These calculated values have been blurred a little, so none is exact

formula & symmetry & case & method & remark & result \\
\hline
ZB GaAs & - & indium dopant on a gallium site complexed with interstitial hydrogen (In_Ga–H_i) & approximate HSE06 & - & pairing energy (energy cost of separating the pair) for In_Ga (q = 0) + H_i (q = -1) -> (In_Ga-H_i) (q = -1) -0.33 eV \\
h-BN & P63/mmc & Be on B's site next to Mg on B's site & approximate HSE06 & Be_B–Mg_B(+2) can rearrange into a lower defect & pairing energy (energy cost of separating the pair) for Be_B (q = 0) + Mg_B (q = +1) + h⁺ -> (Be_B-Mg_B) (q = +2) 1.15 eV \\
diamond-cubic Ge & - & carbon on a lattice site complexed with phosphorus on a lattice site (CGe–PGe) & approximate HSE06 & - & pairing energy (energy cost of separating the pair) for C_Ge (q = 0) + P_Ge (q = +1) + 2 e⁻ -> (C_Ge-P_Ge) (q = -1) 0.3 eV \\
wurtzite AlN & P63mc & Hf on Al's site next to S on N's site & approximate HSE06 & - & pairing energy (energy cost of separating the pair) for Fermi energy at mid-gap -0.43 eV \\
bixbyite In2O3 & - & carbon dopant on an oxygen site complexed with a tungsten dopant on an indium site (CO–WIn) & approximate HSE06 & C_O–W_In(+7) has rearranged away from the named sites; the host may rearrange around C_O–W_In(+7); C_O–W_In(+7) may not be converged; the host may rearrange around C_O(+4); a level of C_O–W_In may be missing & pairing energy (energy cost of separating the pair) for C_O (q = +4) + W_In (q = +3) -> (C_O-W_In) (q = +7) -4.08 eV \\
diamond cubic Si & Fd-3m & B on Si's site next to interstitial C & approximate HSE06 & - & pairing energy (energy cost of separating the pair) for B_Si (q = -1) + C_i (q = +1) + h⁺ -> (B_Si-C_i) (q = +1) 1.61 eV \\
wurtzite GaN & P63mc & cadmium dopant on a gallium site complexed with a zinc dopant on a gallium site (CdGa–ZnGa) & approximate HSE06 & - & pairing energy (energy cost of separating the pair) for Cd_Ga (q = -1) + Zn_Ga (q = -1) -> (Cd_Ga-Zn_Ga) (q = -2) -0.92 eV \\
beta-Ga2O3 & C2/m & fluorine dopant on an oxygen site complexed with an iron dopant on a gallium site (FO–FeGa) & approximate HSE06 & - & pairing energy (energy cost of separating the pair) for Fermi energy at the conduction band edge 0.97 eV \\
4H-SiC & - & chlorine dopant on a carbon site complexed with a carbon monovacancy (ClC–VC) & approximate HSE06 & Cl_C–v_C(0) has rearranged away from the named sites & pairing energy (energy cost of separating the pair) for neutral defects 2.8 eV \\
ordered Hf0.5Zr0.5O2 & Pc & tungsten dopant on a hafnium site complexed with an yttrium dopant on a zirconium site (WHf–YZr), ordered alloy structure & approximate HSE06 & - & pairing energy (energy cost of separating the pair) for W_Hf (q = -2) + Y_Zr (q = -1) -> (W_Hf-Y_Zr) (q = -3) -0.14 eV \\
monoclinic HfO2 & P21/c & Sr on Hf's site next to interstitial Li & approximate HSE06 & - & pairing energy (energy cost of separating the pair) for Sr_Hf (q = -2) + Li_i (q = +1) -> (Sr_Hf-Li_i) (q = -1) 0.76 eV \\
monoclinic ZrO2 & - & fluorine dopant on an oxygen site complexed with a scandium dopant on a zirconium site (FO–ScZr) & approximate HSE06 & - & pairing energy (energy cost of separating the pair) for F_O (q = +1) + Sc_Zr (q = -1) -> (F_O-Sc_Zr) (q = 0) 0.49 eV \\